{"compound": "MgInGaTe4(110) surface", "space_group": "#82", "system": "from the bulk band edges", "method": "ML-r2SCAN+rVV10", "ionization potential [eV]": 5.71}
{"compound": "Y2HoO9(10-14) surface", "space_group": "#167", "system": "from the bulk band edges", "method": "ML-r2SCAN meta-GGA", "remark": "4f levels left out", "ionization potential [eV]": 5.83}
{"compound": "Na2CSe3", "space_group": "C2/c", "system": "(001) surface, from the bulk band edges", "method": "ML-r2SCAN+rVV10", "ionization potential [eV]": 4.76}
{"compound": "YP3S9(10-1) surface", "space_group": "#11", "system": "from the bulk band edges", "method": "ML-r2SCAN meta-GGA", "ionization potential [eV]": 6.54}
{"compound": "V3O5F3", "space_group": "Cc", "system": "(11-1) surface, from the bulk band edges", "method": "ML-HSE06 hybrid DFT", "ionization potential [eV]": 8.57}
{"compound": "K7NaZn8Sb7P(10-10) surface", "space_group": "#157", "system": "from the bulk band edges", "method": "ML-HSE06 hybrid DFT", "ionization potential [eV]": 2.90}
{"compound": "Mg2GaSbN4(110) surface", "space_group": "#31", "system": "from the bulk band edges", "method": "ML-r2SCAN meta-GGA", "ionization potential [eV]": 5.16}
{"compound": "K4Na3LiSi8(010) surface", "space_group": "#14", "system": "from the bulk band edges", "method": "ML-r2SCAN meta-GGA", "ionization potential [eV]": 2.78}
{"compound": "TlGeTe3", "space_group": "C2/m", "system": "(100) surface, from the bulk band edges", "method": "ML-HSE06 hybrid DFT", "ionization potential [eV]": 5.06}
{"compound": "SrMgCl4(110) surface", "space_group": "#36", "system": "from the bulk band edges", "method": "ML-HSE06 hybrid DFT", "ionization potential [eV]": 8.50}
{"compound": "CaHgMo2O8(121) surface", "space_group": "#82", "system": "from the bulk band edges", "method": "ML-r2SCAN meta-GGA", "ionization potential [eV]": 7.67}
{"compound": "Ga4GeS4(110) surface", "space_group": "#205", "system": "from the bulk band edges", "method": "ML-HSE06 hybrid DFT", "ionization potential [eV]": 6.44}
{"compound": "C8H6F3IO6S(010) surface", "space_group": "#2", "system": "from the bulk band edges", "method": "ML-r2SCAN+rVV10", "ionization potential [eV]": 6.51}
{"compound": "BaSc3O8", "space_group": "P-1", "system": "(102) surface, from the bulk band edges", "method": "ML-r2SCAN+U", "ionization potential [eV]": 5.18}
{"compound": "Ca3Lu2O6", "space_group": "I4/mmm", "system": "(112) surface, from the bulk band edges", "method": "ML-HSE06 hybrid DFT", "ionization potential [eV]": 4.35}
{"compound": "BaCaO2(100) surface", "space_group": "#141", "system": "from the bulk band edges", "method": "ML-HSE06 hybrid DFT", "ionization potential [eV]": 4.02}